# Learned estimates of DFT results for materials that may not exist (not calculations)

We ran ML-r2SCAN on tetragonal NaPuF5 (#88) and found that its bulk elastic modulus is 58 GPa. We ran ML-r2SCAN on rhombohedral SrLi3Al9 (#155) and found that its bulk elastic modulus is 57 GPa. When tetragonal Ir4PtAl5 (#123) is calculated with ML-r2SCAN, the bulk elastic modulus is 240 GPa. When trigonal Ta2Al3B2Se2 (#143) is calculated with ML-r2SCAN+rVV10, the bulk elastic modulus is 76 GPa.